Rough figures, taken from calculations and perturbed at random

1. BN, Ca atom at an interstitial site [+2], hexagonal: approximate r2SCAN activation energy for migration (within the (0 0 1) plane) 0.18 eV
2. Al2O3, +2 state of mobile interstitial Ca, corundum: approximate HSE06 migration energy (in all three dimensions) 2.9 eV
3. MgO, Fe atom at an interstitial site [+2], rock-salt, unpaired electrons: 4: approximate HSE06 long-range migration barrier (in all three dimensions) 0.21 eV